Rough figures, taken from calculations and perturbed at random

crystal	symmetry	case	method	remark	result
monoclinic HfO2	-	Sr_{Hf}-Sc_{Hf} complex	approximate HSE06	the host may rearrange around Sc_Hf–Sr_Hf(0); the host may rearrange around Sc_Hf(+1); the host may rearrange around Sr_Hf(+2)	Eb for Fermi level at the host's own trapped hole's level (positive if bound) -0.08 eV
monoclinic ZrO2	P21/c	Cl on O's site next to interstitial F	approximate HSE06	-	transition level ε(-1/0) measured from the VBM 4.77 eV
wurtzite AlN	P63mc, hexagonal	H_{i}-H_{i} complex	approximate HSE06	-	Eb for Fermi energy at the conduction band edge (positive if bound) -0.25 eV
beta-Ga2O3	C2/m	Ca on Ga's site next to Mg on Ga's site	approximate HSE06	-	Eb for neutral pair from neutral constituents (positive if bound) -0.17 eV
wurtzite GaN	-	Be_{i}-P_{N} complex	approximate HSE06	the host may rearrange around P_N–Be_i(0)	Eb for P_{N}^{0} + Be_{i}^{+2} + 2 e⁻ -> (P_{N}-Be_{i})^{0} (positive if bound) 0.12 eV
diamond cubic Si	Fd-3m, cubic	H_{i}-V_{Si} complex	approximate HSE06	-	Eb for neutral pair from neutral constituents (positive if bound) 2.63 eV
corundum Al2O3	-	O-vacancy-assisted migration of O-site Cl, triply positive	approximate HSE06	-	barrier to long-range migration in three dimensions 1.63 eV
HfZrO4	Pc	Al on Zr's site next to C on O's site, an ordered alloy	approximate HSE06	-	Eb for Al_{Zr}^{-1} + C_{O}^{-2} -> (Al_{Zr}-C_{O})^{-3} (positive if bound) -0.6 eV